Estimates, from a fitted model

For each compound: ML-estimated electron effective mass [m₀]; ML-estimated highest optical phonon frequency [cm⁻¹]
cubic strontium nitride [Ia-3] is 0.254, 427
PdBr3 is 1.02, 245
CdIn2O11Cl2 is 0.61, 1184
cubic Pr2Te1.92Mo0.08O7 [Fd-3m] is 3.48, 756
Li0.1Ag0.9I is 0.256, 213
monoclinic MoAs2PbO8 [C2/c] is 2.79, 996
Al2Ga2PdO8 is 2.25, 797
Ga2PSb is 0.141, 357
NI3 is 0.87, 793
Br5Pb2Tl is 0.486, 138
ZrGa4Hg2SeS9 is 0.246, 414
LiAlGa4O8 is 0.365, 841
cubic Cd2Si [Fm-3m] is 0.162, 202
ReI4 is 2.48, 225
CdSm2Se4 is 0.223, 207
Zn2Cd2TeS3 is 0.170, 315
K2Te5 is 0.298, 169
Cd1.15In0.9Nd0.8Sn0.15O4 is 0.303, 637
As1.8V0.2S5 is 2.41, 501
nitrogen trifluoride is 2.01, 1528